To the reader: each result here is what a machine-learned model estimates the named functional would give, not a calculation or measurement. Some random noise has been added.

ML-hybrid DFT (HSE06) | a platinum-for-silicon substitution neighboring an interstitial vanadium atom in sinoite (disilicon dinitride oxide) | binding energy for neutral pair from neutral constituents (energy cost of separating the pair) | about 7.0 eV
Density functional theory with ML-hybrid DFT (HSE06) puts the defect-pair binding energy (all species neutral, positive for attraction) for the product of a single Ti adatom falling into a vacancy left by a missing Se atom in ML WSe2 at 3.5 eV.
Note that the ML-hybrid DFT (HSE06) neutral-pair binding energy for the 1NN complex of one Mo atom adsorbed on the sheet with N substituting for S in ML WS2 is 2.60 eV.
The ML-hybrid DFT (HSE06) value of the binding energy of the complex (neutral defects, isolated defects minus complex) for a complex of Pt incorporated on the Zn sublattice and Sb incorporated on the Se sublattice (Pt_Zn–Sb_Se) in cubic ZnSe is 2.7 eV.
Estimated binding energy (positive if they attract) (between neutral defects) for chlorine at the selenium position neighboring chromium at the tungsten position in 2H-WSe2 (ML-hybrid DFT (HSE06)): 1.3 eV.
With exchange and correlation described by ML-hybrid DFT (HSE06), the binding energy (neutral pair relative to its separate neutral parts, positive if bound) for the 1NN complex of P occupying one W site with Cr substituting for W in ML WSe2 is 1.03 eV.
When Co at the Sr position complexed with Mo at the Ti position in tetragonal STO is treated with ML-hybrid DFT (HSE06), the binding energy (positive if they attract) (between neutral defects) is about 2.8 eV.
Based on ML-hybrid DFT (HSE06), the pairing energy (energy released on pairing) for neutral defects for the Co-Ti pair (Co_Ti–Ti_i) in rutile TiO2 is estimated at 3.4 eV.
Note on a single vanadium atom replacing W paired with an adsorbed Mn atom at nearest-neighbour distance in ML WSe2: pair stabilization energy (energy saved by combining two neutral defects into a neutral complex) with ML-hybrid DFT (HSE06) is 2.63 eV.
Checked the ML-hybrid DFT (HSE06) complex binding energy for neutral defects (energy released on pairing) for Cl on As's site next to interstitial W in CuAu-I ordered InGaAs2 (P-4m2, an ordered alloy) and got about 0.8 eV.
For an Ag interstitial defect neighboring a Mo interstitial defect in hexagonal La2O3 (P-3m1), we find the ML-hybrid DFT (HSE06) binding energy (positive if they attract) (between neutral defects) to be 0.82 eV.
The table lists the ML-hybrid DFT (HSE06) association energy (neutral defects, energy cost of separating the pair) for a S–Sc defect pair (S_{O}–Scᵢ) in monoclinic zirconium oxide (P2₁/c, no. 14) as 0.4 eV.
The short answer is that the ML-hybrid DFT (HSE06) E_bind (energy released on pairing) for neutral defects for substitutional bismuth on the cerium site complexed with substitutional calcium on the cerium site in fluorite ceria is about 2.8 eV.
The ML-hybrid DFT (HSE06) number for the complex binding energy (positive if bound) for neutral defects of a defect pair of a bismuth-for-nitrogen substitution and a magnesium-for-gallium substitution (Bi_N–Mg_Ga) in alpha-GaN is 1.19 eV.
For Br on N's site next to interstitial Co in h-BN (P63/mmc), the binding energy of the complex (neutral pair from neutral constituents, positive = bound) expected from ML-hybrid DFT (HSE06) is about 3.0 eV.
In the case of the Ru adatom next to the Au_Mo substitutional defect in ML MoSe2, the binding energy (cost of moving the two defects far apart, all species neutral) from ML-hybrid DFT (HSE06) is 3.0 eV.
We report the ML-hybrid DFT (HSE06) binding energy (positive if they attract) (between neutral defects) for a pair made of a vanadium dopant on a Cu site and a vacancy on the Cu sublattice in cuprite red copper oxide as 2.39 eV.
Here the binding energy (positive if they attract) (between neutral defects) for a defect pair of an oxygen monovacancy and ruthenium replacing yttrium in C-type yttrium oxide is given by ML-hybrid DFT (HSE06) as 1.20 eV.
